Surrogate-model predictions

- cubic CsPbF₃(100) on α-AlAsO₄(10-12): ML-predicted r2SCAN+rVV10 work of separation 1.2 J/m²
- trigonal Ta₂C(01-11) on hexagonal HfB₂(10-11): ML-predicted r2SCAN+rVV10 work of separation 4.05 J/m²
- monoclinic MgV₂O₆(10-1) on cubic SrO(100): ML-predicted r2SCAN+rVV10 work of separation 0.77 J/m²
- loellingite FeAs₂(001) on zircon-type TbVO₄(110): ML-predicted r2SCAN+rVV10 work of separation 1.01 J/m²